Machine-learning estimates for materials that may not exist

When Fe15Ti2Zr3Ge (P63mc, No. 186) is calculated with ML-DFT-PBEsol, the E-modulus is 234 GPa.
We ran ML-r2SCAN+U on V2Zr3K6As4O24 (Cm, No. 8) and found that its E-modulus is 86 GPa.
When Li7SbO2 (Imm2, No. 44) is calculated with ML-r2SCAN+rVV10, the E-modulus is 82 GPa.
We ran ML-r2SCAN+U on Mn3SiO8 (P1, No. 1) and found that its E-modulus is 247 GPa.
We ran ML-r2SCAN+U on FeLi2O2 (C2/m, No. 12) and found that its E-modulus is 145 GPa.
When KBiTe2 (R-3m) is calculated with ML-r2SCAN+rVV10, the E-modulus is 45 GPa.
We ran ML-r2SCAN+U on PbCaF6 (R-3) and found that its E-modulus is 30 GPa.
We ran ML-DFT-r2SCAN on Ni2Ga5Ti3N8 (P63/mmc, No. 194) and found that its E-modulus is 278 GPa.
When NdInAg2K4As4 (C2/m, No. 12) is calculated with ML-DFT-r2SCAN, the E-modulus is 45 GPa.
We ran ML-r2SCAN+rVV10 on Pd3Ni5Mn4C3 (P-1, No. 2) and found that its E-modulus is 183 GPa.
We ran ML-DFT-r2SCAN on IrAu5Ge4 (Pm, No. 6) and found that its E-modulus is 71 GPa.
We ran ML-DFT-r2SCAN on B6UO12 (P-1, No. 2) and found that its E-modulus is 45 GPa.
We ran ML-DFT-r2SCAN on ZnZr2ScN (P4/mmm, No. 123) and found that its E-modulus is 223 GPa.
When Pd3Hf2Ag (P4/mmm, No. 123) is calculated with ML-DFT-r2SCAN, the E-modulus is 115 GPa.
When CuY2Sb3 (Pmn21, No. 31) is calculated with ML-r2SCAN+rVV10, the E-modulus is 91 GPa.
We ran ML-r2SCAN+rVV10 on KCdN3O6 (R3, No. 146) and found that its E-modulus is 37 GPa.
We ran ML-r2SCAN+rVV10 on Y3Pt2Te (P-3m1) and found that its E-modulus is 77 GPa.
When Sn2AlZrTa2 (I-42d, No. 122) is calculated with ML-DFT-r2SCAN, the E-modulus is 158 GPa.
We ran ML-DFT-r2SCAN on Ga4PtRu3 (Pmmm, No. 47) and found that its E-modulus is 259 GPa.
We ran ML-r2SCAN+D4 on Sb3TeO2 (P-3m1, No. 164) and found that its E-modulus is 48 GPa.
We ran ML-r2SCAN+rVV10 on Re3NiO4 (P-1, No. 2) and found that its E-modulus is 261 GPa.
We ran ML-r2SCAN+rVV10 on Sc3P2Te (P-3m1, No. 164) and found that its E-modulus is 154 GPa.
When Cs7Li7MnMo14Os2O34 (P-1) is calculated with ML-r2SCAN+U, the E-modulus is 80 GPa.
We ran ML-DFT-r2SCAN on CrSc2C3 (P63/mmc, No. 194) and found that its E-modulus is 300 GPa.
When SnGaMo (P1, No. 1) is calculated with ML-DFT-r2SCAN, the E-modulus is 185 GPa.
When ZnBeS2 (Pca21) is calculated with ML-r2SCAN+rVV10, the E-modulus is 124 GPa.
We ran ML-DFT-r2SCAN on Ag3GaAl4U4Sc4 (P-4m2, No. 115) and found that its E-modulus is 99 GPa.
We ran ML-DFT-r2SCAN on Zr4HoPr3O14 (R-3m, No. 166) and found that its E-modulus is 241 GPa.
We ran ML-DFT-r2SCAN on CoFe2GeO4 (Pc, No. 7) and found that its E-modulus is 72 GPa.
We ran ML-DFT-r2SCAN on La13Si5 (P31, No. 144) and found that its E-modulus is 49 GPa.
When VYTe4 (P-1, No. 2) is calculated with ML-r2SCAN+rVV10, the E-modulus is 26 GPa.
When Pu3ScCs2O12 (R-3m, No. 166) is calculated with ML-DFT-r2SCAN, the E-modulus is 83 GPa.